Machine-learning estimates, not calculations

1. β-Ga2O3, arsenic replacing an oxygen atom next to lithium replacing a gallium atom: ML-estimated HSE06 binding energy (attraction positive) for As_O(-1) + Li_Ga(-2) → As_O–Li_Ga(-3) -0.79 eV
2. CuAu-I ordered InGaAs2, 1NN complex of Ag at a site normally held by Ga with Cd at a site normally held by Ga, an ordered alloy: ML-estimated HSE06 binding energy (positive if they attract) (Ag_Ga(0) + Cd_Ga(-1) → Ag_Ga–Cd_Ga(-1)) 0.01 eV
3. HfZrO4 [Pc], Te replacing an O atom beside Ga replacing a Hf atom, an ordered alloy: ML-estimated HSE06 binding energy (positive if they attract) (between neutral defects) 2.42 eV
4. wurtzite GaN, interstitial C beside Mo in place of one Ga atom: surrogate HSE06 fixed-charge binding energy for Mo_Ga(0) + C_i(-1) → Mo_Ga–C_i(-1) 1.74 eV
5. baddeleyite-type HfO2, C on the Hf sublattice with Ba substituting for Hf as its nearest neighbour: ML-HSE06 fixed-charge binding energy (q = -2) 1.63 eV
6. rutile SnO2, nearest-neighbour pair of one Nb atom in place of a host Sn atom and N at an interstitial site: ML-estimated HSE06 binding energy (positive if they attract) (Nb_Sn(+1) + N_i(+3) → Nb_Sn–N_i(+4)) -0.44 eV
7. bulk 2H-MoS2, F on S's site next to Re on Mo's site: surrogate HSE06 charge-neutral pair binding energy 0.39 eV
8. diamond cubic Si, nearest-neighbour pair of the Ag-on-Si substitution and a single Ge atom replacing Si: estimated HSE06 binding energy of the +1 complex 0.14 eV
9. sapphire (Al2O3), K on Al's site next to Sc on Al's site: ML-HSE06 binding energy (positive if they attract) (Fermi level at mid-gap) 0.27 eV
10. germanium, Au_Ge-V_Ge complex: surrogate HSE06 complex binding energy with E_F at the conduction band's bottom 1.07 eV
11. 3C-SiC, Ge on Si's site next to interstitial Mn: surrogate HSE06 pair binding energy at total charge +1 -0.03 eV
12. monoclinic ZrO2, nearest-neighbor pair of a chlorine atom at an interstitial site and phosphorus substituting for oxygen: estimated HSE06 binding energy (positive if they attract) (P_O(-1) + Cl_i(-1) → P_O–Cl_i(-2)) 0.28 eV
13. wurtzite ZnO, N_O-O_Zn complex: surrogate HSE06 binding energy of the neutral pair 2.36 eV
14. beta-Si3N4, Sr_Si-Si_i pair: estimated HSE06 binding energy in the neutral charge state 6.41 eV
15. α-quartz SiO2, Cu occupying one Si site with interstitial N as its nearest neighbour: surrogate HSE06 stabilization energy of the pair in Cu_Si(-2) + N_i(-1) → Cu_Si–N_i(-3) -0.1 eV
16. SiGe, ordered as zinc blende (the real alloy is random), nearest-neighbor pair of Ga in place of one Ge atom and As at a Ge site: estimated HSE06 complex binding energy, As_Ge(+1) + Ga_Ge(-1) → As_Ge–Ga_Ge(0) 0.34 eV
17. MgO [Fm-3m], P substituting for O directly beside Na substituting for Mg: ML-estimated HSE06 binding energy of the complex formed via Na_Mg(-1) + P_O(-1) → Na_Mg–P_O(-2) -0.5 eV
18. zinc-blende GaAs, N_As-Sb_Ga pair: ML-estimated HSE06 binding energy (positive if they attract) (Fermi level at the valence band's top) -0.15 eV
19. bixbyite In2O3 [Ia-3], S substituting for O beside a Li_In substitution: ML-predicted HSE06 pair binding energy (Li_In(-2) + S_O(0) → Li_In–S_O(-2)) 0.78 eV
20. diamond, In-on-C substitution as a nearest neighbour of Pd substituting for C: ML-estimated HSE06 binding energy of the complex formed via In_C(0) + Pd_C(+1) → In_C–Pd_C(+1) 4.2 eV
21. zinc-blende ZnSe [F-43m], Mg atom occupying a Zn site next to Se at a Zn site: estimated HSE06 binding energy for Mg_Zn(0) + Se_Zn(+1) → Mg_Zn–Se_Zn(+1) 0.18 eV
22. wurtzite AlN [P63mc], Se in place of one N atom next to Zn on the Al site: estimated HSE06 charge-neutral pair binding energy 5.48 eV
23. BN [F-43m], Sn at a B site next to an extra, interstitial C atom: ML-estimated HSE06 association energy for Sn_B(+1) + C_i(0) → Sn_B–C_i(+1) 0.83 eV
24. quartz-type GeO2, Mo substituting for Ge and a single Mn atom replacing Ge side by side: ML-estimated HSE06 stabilization energy of the pair in Mn_Ge(0) + Mo_Ge(+1) → Mn_Ge–Mo_Ge(+1) 0.9 eV
25. hexagonal La2O3 [P-3m1], Na_La-Sn_La pair: estimated HSE06 binding energy at E_F = mid-gap 0.44 eV